Estimates, from a fitted model

Each compound, then its ML-estimated elastic constant C12 [GPa]
Sr2Si4C3 is 68
AlPd₃ is 149
Lu₃Mn₃Al₂Si is 41.8
Cr₂F₇ is 8.8
HgH is 23.3
CsZnF₃ is 34.0
CdBi is 32.8
Fe₀.₈₁Ni₀.₁₉ is 129